# Estimates from a network trained on simulations for possibly hypothetical materials

* non-crystalline phosphorus aluminum yttrium oxide (Al/(P+Al+Y) = 0.14, Y/(P+Al+Y) = 0.08): ML-r2SCAN+rVV10 (remark: a learned potential made the glass) density (d) 2.66 g/cm3
* Y3Sc4Zn4Au7 (Cc): ML-r²SCAN heat of formation -0.74 eV atom⁻¹
* orthorhombic Ag₅SbS₄(010) with a tetragonal Mo₅Si₃(110) overlayer: ML-r2SCAN+rVV10 (remark: this method failed a lab check) work of separation (WoS) 2.40 J m⁻²
* GaRh₂Pd₂CdCu₄ (#123): ML-r²SCAN bulk modulus K 170 GPa
* Tl₄TeCO₆ (#47): ML-r²SCAN hole effective mass m_h* 1.21 m_0
* film of cubic GaP(110) on stannite-type Cu₂CdGeTe₄(110): ML-r2SCAN+rVV10 with HSE06 band edges barrier height for holes going from GaP to Cu₂CdGeTe₄ -0.48 eV
* Cu2C6N5H4Br (Cc): ML-HSE estimated energy gap 2.28 eV
* WPd₂Zn (#123), (001) facet: ML-r²SCAN E_vac − E_F 4.16 eV
* Lu/diamond(100) Schottky junction: ML-r2SCAN with HSE06 band edges (remark: this method failed a lab check) φ_Bn 4.25 eV
* a-Al₂O₃ with a ScW metal gate: ML-r²SCAN (remark: a learned potential made the glass) W_sep (unrelaxed) 3.77 J m⁻²
* LiPuO₂(PO₄) (#5): ML-r2SCAN+U (remark: without LO-TO splitting) highest optical phonon frequency at Γ 1106 1/cm
* C₁₆H₁₅ClN₂OS (#2), (010) facet: ML-RPBE energy of hydrogen adsorption with the revised Perdew–Burke–Ernzerhof (RPBE) functional 0.70 eV